Surrogate-model predictions

Q: What does surrogate r2SCAN+rVV10 give for P6/mmm ScB2(10-11) on Fd-3m TiW(100) [bcc (100)]?
A: The work of interfacial separation is 3.7 J/m2.

Task: estimate the surrogate r2SCAN+rVV10 result for Ru(101̄0) on Hf₂Si(211).
Answer: work of interfacial separation 5.4 J/m2